{"formula": "InAlN2", "sg": "Pmc21", "case": "interstitial H", "xc": "ML-HSE", "remark": "further charges may be stable", "(+1/0) donor level above the valence band [eV]": 2.47}
{"formula": "NaAl23O34", "sg": "Amm2", "xc": "ML-HSE", "estimated E_gap [eV]": 3.11}